Crystal  Space group  System  Theory  Remark  Result
In2Si4O9  P63/m  O vacancy  ML-r2SCAN with HSE06 band edges  further charges may be stable  acceptor ionization energy (-1/0) 2.82 eV
amorphous Hf₀.₃₁Si₀.₂₈Zr₀.₂₆Ba₀.₁₅O₁.₁₄₇N₀.₄₆₉  -  -  ML-r2SCAN  a learned potential made the glass  zero-frequency dielectric constant 16.3
amorphous As43Si28Zr22Mg7 oxide  -  -  ML-r2SCAN  a learned potential made the glass  zero-frequency dielectric constant 8.4
La2Ho6Cu9Sb12Se  I4/mmm  -  ML-r2SCAN  -  rigidity modulus 42.6 GPa
amorphous Si36Al34B30 oxide  -  -  ML-r2SCAN+rVV10  a learned potential made the glass  ΔE_f -2.88 eV/atom
TlRhCl6  C2  -  ML-r2SCAN+rVV10  -  valence-band hole effective mass 2.85 m_e
RuInGaAl  Pmn21  (110) surface  ML-r2SCAN+rVV10  -  IP 4.55 eV
(011)-oriented C₁₇H₁₅BrO₂S surface  P1̄, triclinic  from the bulk band edges  ML-HSE06  -  IP 5.87 eV
amorphous Si₁₀Sb₆Te₁₉Se₆₅ (at.%)  -  -  an ML model of a learned potential  -  mass density 4.37 g/cm3
Ta₂Sb₂PbN₈  Pcca, orthorhombic  -  ML-HSE06  -  predicted bandgap energy 1.47 eV
LaNiAl₄Ge₂  R3̄m, rhombohedral  -  ML-PBEsol  -  bulk elastic modulus 87 GPa
Sc₃SeS₃  Cmm2, orthorhombic  -  ML-r2SCAN  -  predicted bandgap energy 0.00 eV
amorphous Sc₀.₃₄Ge₀.₃₃Ta₀.₂₅Al₀.₀₈O₁.₃₂₂N₀.₃₉₅  -  -  an ML model of a learned potential  -  mass density 5.12 g/cm3
Pt₃Sn(111)/litharge-structured SnO(001)  -  -  ML-r2SCAN+rVV10 with HSE06 band edges  -  n-type SBH -0.18 eV
(022̄1)-oriented SrCaC₂O₆ surface  R3̄m, rhombohedral  -  ML-r2SCAN+rVV10  -  IP 5.79 eV
CaCu₂GeSe₄  I4̄2m, tetragonal  neutral point defect V_Se, at the Se-rich extreme  ML-r2SCAN  -  ΔE_f 1.94 eV
bilayer MnAsTe3  -  -  ML-r2SCAN+rVV10  this method failed a lab check  separation work 0.331 J/m^2
cubic GeTe(100) grown on La₂Si₂O₇(001)  -  -  ML-r2SCAN+rVV10  this method failed a lab check  interface separation energy 0.60 J/m^2
GaSb/InₓAl₁₋ₓAs (x = 0.375) on InP(001)  -  -  ML-HSE06 + spin-orbit coupling  this method failed a lab check  conduction band offset E_c(In₀.₃₇₅Al₀.₆₂₅As) − E_c(GaSb) -0.21 eV
Sc₄Ta₂Al₃C₃  C2/c, monoclinic  -  ML-r2SCAN  -  ω_p 2.77 eV
Na₃LiPb₂O₆  Fmm2, orthorhombic  -  ML-r2SCAN  -  rigidity modulus 44.2 GPa
Y₂TaO₅  C2/m, monoclinic  -  ML-r2SCAN, quasi-harmonic to first order  -  r²SCAN orientation-averaged coefficient of linear thermal expansion at room temperature 6.0 10⁻⁶/K
Ta6S5  Cmme  -  ML-r2SCAN  -  intrinsic resistivity at 300 K 120 μΩ·cm
NaAlSn₅  P2₁, monoclinic  -  ML-r2SCAN  -  r2SCAN high-frequency relative permittivity 18.9